B7CuCa48Sr8O64 in I4/mmm
functional: ML-r2SCAN meta-GGA
formation energy from the elements: -3.0 eV atom⁻¹

YSc2In3Se6 (yttrium scandium indium selenide) in C2/m, fluorine incorporated on the selenium sublattice (FSe), growth conditions most conducive to defect formation
functional: ML-r2SCAN+rVV10 with HSE06 band edges
remark: further charges may be stable
formation energy ΔEf with the Fermi level at the center of the bandgap: 1.7 eV

HfMg7Ga4Ru3 in P-1
functional: ML-DFT-LDA
formation energy from the elements: -0.2 eV atom⁻¹

I4/mmm WSi2(001) on R-3m RbLaSe2(0001)
functional: ML-r2SCAN+rVV10
remark: this method failed a lab check
work of separation: 0.3 J/m²

monolayer PtSe2 on Ti(0001)
functional: ML-r2SCAN+rVV10 with HSE06 band edges
remark: this method failed a lab check
φBn: 1.5 eV

a-Ta0.35Al0.35B0.3O1.85
functional: ML-r2SCAN meta-GGA
remark: a learned potential made the glass
static k value: 9

SrPtS3 (strontium platinum sulfide) in Pnma
functional: ML-r2SCAN meta-GGA
predicted band gap Eg: 0.9 eV

Ce2Sc6Si3 in P-62m, (11-21) surface
functional: an ML model of the study of adsorption in HSE06+D4 (starting from r2SCAN's structures)
ΔE_H* (HSE06+D4): -1.4 eV

K3ScSi2O7 in P6_3/mcm
functional: ML-HSE06 hybrid DFT
predicted band gap Eg: 5.5 eV

H3Fe(VO4)2 in C2/c
functional: ML-r2SCAN+U
remark: without LO-TO splitting
highest Γ-point phonon frequency: 3245 cm⁻¹

boron sulfide (B2S3) in Cm, migration of the sulfur interstitial, path: the easiest
functional: ML-r2SCAN+rVV10 on a learned potential's paths
diffusion barrier: 0.6 eV

La-Tl compound La3Tl in P6_3/mmc, (10-10) facet
functional: ML-RPBE
ΔE_ads(COOH) at the RPBE level: -2.1 eV